Values estimated by a neural network for real and hypothetical materials

Crystal, Theory, Remark, per-atom formation energy [eV atom⁻¹]
amorphous Ge24As3S46Te27, ML-r2SCAN+D3, a learned potential made the glass, -0.13
"a-SiO2-MgO (27 mol% MgO, balance SiO2)", ML-r²SCAN, a learned potential made the glass, -2.91